# Neural-network predictions for materials that may not exist

Calculations on ordered Sr₃.₆Ca₂.₄Sb₂AsN (space group No. 12) with ML-r²SCAN+rVV10 yield a transverse sound velocity of 2.7 km s⁻¹.

Calculations on MnZrRbO₆ (space group No. 2) with ML-HSE06 yield an estimated electronic band gap E_g with SOC included of 2.2 eV.

Calculations on Ag2MnPO4 (space group P1) with ML-r2SCAN yield a hole DOS effective mass of 5 m_0.

With ML-r²SCAN+rVV10 shifted to the HSE06 gap, we obtain for RbMgAs (space group P4/nmm) a photon energy hν at the 1 per micron onset of direct absorption of 2.0 eV.

Calculations on Ti2Au5Si (space group Pbam) with ML-r2SCAN yield an E_coh of 4.2 eV per atom.

With ML-r2SCAN, we obtain for KGdW2O8 (space group C2/c) a vibrational free energy at 100 K of 65 meV per atom.

Calculations on LiMgIrSn (space group F-43m) with ML-r2SCAN yield a product of electrical resistivity ρ and carrier mean free path λ of 9 ×10⁻¹⁶ Ω m².

Calculations on ZrPd₅Mg₂ (space group No. 139) with ML-r2SCAN yield a lowest principal unscreened plasma frequency of 3.5 eV.

With ML-r2SCAN, we obtain for RbCdAu₃(CN)₆ (space group No. 149) a vibrational free energy at 1000 K of -295 meV per atom.

Calculations on LaNbS₄ (space group No. 88) with ML-r2SCAN yield an ab-plane hole mass of 1.1 m_0.

With ML-r2SCAN, we obtain for NiRh7In2 (space group I4/mmm) a DOS(E_F) (with SOC) of 0.9 per eV per atom.

Calculations on GeOS (space group No. 81) with ML-r²SCAN shifted to the HSE06 gap yield a refractive index in the long-wavelength limit of 2.0.